# Approximate values from a learned model for possibly hypothetical materials

With ML-r²SCAN, we obtain for Sc2PdSn (P21/m, No. 11) a bulk modulus B0 of 92 GPa.
Calculations on the Sn vacancy in Sr2Y2HfSnO9 (Immm, No. 71) (in the growth that favours it most) with ML-r²SCAN with HSE06 band edges (remark: further charges may be stable) yield a formation energy ΔEf with the Fermi level at the center of the bandgap of 2.94 eV.
Calculations on the As vacancy in ordered Ge0.5Si0.5As0.75P0.25 (C2, No. 5) with ML-HSE06 (remark: further charges may be stable) yield a (0/+1) charge transition level above the VBM of 0.20 eV.
Calculations on amorphous Te60Ti40 oxide with ML-r²SCAN (remark: a learned potential made the glass) yield a dielectric constant κ (static) of 24.2.
Calculations on amorphous Lu0.6Ga0.4O1.5 on monolayer MoS2 with ML-r²SCAN with hybrid band edges (remark: a learned potential made the glass; this method failed a lab check) yield a ΔEc (Lu0.6Ga0.4O1.5 relative to MoS2) of 2.22 eV.
Calculations on a Ru(0001) contact to ML InSe with ML-r²SCAN+rVV10 yield a work per unit area to rigidly separate the interface of 1.46 J m-2.
Calculations on Ho6GaSb2 (P-62m, No. 189) with ML-r²SCAN yield a bulk modulus B0 of 66 GPa.
With ML-r²SCAN, we obtain for AlNbMoO7 (Cm, No. 8) a mean κ_lat at 300 K with no phonon–isotope scattering (r2SCAN phonon BTE) of 4.2 W/(m·K).
With ML-r²SCAN, we obtain for the neutral O vacancy in Au2Ti2O7 (C2/m, No. 12) (O-rich) a defect formation energy of 1.82 eV.
Calculations on a film of hexagonal Co(10-11) on orthorhombic TiP2S6(110) with ML-r²SCAN+rVV10 with HSE06 band edges (remark: this method failed a lab check) yield an n-type Schottky barrier height of 0.63 eV.
Calculations on the a-SiO2/a-HfO2 heterostructure with a ternary oxide interlayer of 50 cation% Ca and 50 cation% Zr at a cation sheet density of 3.6×10¹⁴ cm⁻² with ML-r²SCAN (remark: a learned potential made the glass; this method failed a lab check; the HfO2 is largely crystalline) yield a threshold-voltage change (ΔVTH) of -0.494 V.
Calculations on bilayer AcGaI with ML-r²SCAN+rVV10 (remark: this method failed a lab check) yield a work of separation of 0.229 J m-2.
With ML-r²SCAN, we obtain for LiCoAl2 (P4/mmm, No. 123) a plasma frequency of 4.98 eV.
With ML-r²SCAN+rVV10, we obtain for the Sc(0001)/VB(101) interface (remark: this method failed a lab check) a work of separation of 4.02 J m-2.
With ML-r²SCAN+rVV10 with HSE06 band edges, we obtain for monolayer WS2 on Sb(0001) (remark: this method failed a lab check) an n-type Schottky barrier height of 0.40 eV.
Calculations on the β-In0.25Al0.75GaO3–β-Ga0.5Al1.5O3 heterointerface (substrate: β-Sc2O3(010)) with an ML model of a dielectric-dependent hybrid with spin–orbit coupling (remark: this method failed a lab check) yield a ΔEc (β-Al1.5Ga0.5O3 relative to β-Al0.75In0.25GaO3) of 0.95 eV.
With ML-HSE06, we obtain for HfTc3O8 (Cm) an estimated band gap of 2.07 eV.
With ML-r²SCAN+U+rVV10, we obtain for K3CoBr5(301) surface (I4/mcm, No. 140) (from the bulk band edges) an ionization energy of 6.26 eV.
Calculations on C13Se3NO8F9 (P21, No. 4) with ML-r²SCAN+rVV10 yield a hole mass of 7.3 mₑ.
With an ML model of a dielectric-dependent hybrid with spin–orbit coupling, we obtain for the β-Ga1.75In0.25O3–β-In0.5Al1.5O3 heterointerface (substrate: β-Al0.5Ga1.5O3(010)) (remark: this method failed a lab check) a ΔEc (β-Al1.5In0.5O3 relative to β-In0.25Ga1.75O3) of 1.05 eV.
With ML-r²SCAN+rVV10, we obtain for the RuAl(110)/MgSiN2(100) interface (remark: this method failed a lab check) a work of separation of 2.35 J m-2.
With ML-HSE06, we obtain for Cs3Ga3Ge2Te9Pb (P-1, No. 2) an estimated band gap of 1.85 eV.
Calculations on the Ir2P–Ga2AsP(110) interface with ML-r²SCAN yield an interfacial energy of 0.76 J m-2.
With ML-r²SCAN+rVV10, we obtain for VTaCu(010) surface (C2/m, No. 12) a surface energy γ of 2.76 J m-2.
Calculations on ZrZn2InPt2 (Fmmm, No. 69) with ML-r²SCAN yield a formation energy of -0.62 eV/atom.
With ML-r²SCAN+U, we obtain for tetragonal trirutile CrTa2O6 a shear modulus μ of 104 GPa.
With ML-r²SCAN+rVV10, we obtain for hexagonal Ti2AlC(0001) on top of cubic SrTiO3(110) (remark: this method failed a lab check) a work of separation of 2.90 J m-2.
Calculations on ordered Sr0.5Ca0.5Fe2O4 (P1, No. 1) with ML-r²SCAN yield a hole mass of 6.8 mₑ.
Calculations on Ge0.36Te0.26Se0.24Ga0.14 glass with ML-r²SCAN+rVV10 (remark: a learned potential made the glass) yield a ΔE_form of -0.14 eV/atom.
With ML-r²SCAN with HSE06 band edges, we obtain for the LaIr2–GaSb(001) interface (remark: this method failed a lab check) an n-type Schottky barrier height of 0.19 eV.
Calculations on the CuAu(101)/MgTiO3(0001) interface with ML-r²SCAN+rVV10 (remark: this method failed a lab check) yield a work of separation of 0.80 J m-2.
With ML-r²SCAN, we obtain for Y5Cu5O13 (P4/m, No. 83) a bulk modulus B0 of 160 GPa.